Compound  Space group  Theory  K_0 [GPa]
trigonal Ra₃Sc₃TaGe₂O₁₄  P321  ML-r²SCAN+U  99
tetragonal Fe₃Ir₄In  P4/mmm  ML-r2SCAN  237
tetragonal V₁₆Ga₉Co₈P₃  P4/nmm  ML-r2SCAN  176
trigonal Mn₂CrNi₁₂Pd₂Rh₁₁  P-31m  ML-r2SCAN  213